# Properties predicted by machine learning for possibly hypothetical materials

Within ML-r2SCAN, indium phosphide (100) covered by α-FeSi2 is found to have an interface energy per unit area of 1.7 J/m2.
Within ML-r2SCAN, LaZn4 on N-terminated diamond(001) is found to have an interface energy per unit area of 2.3 J/m2.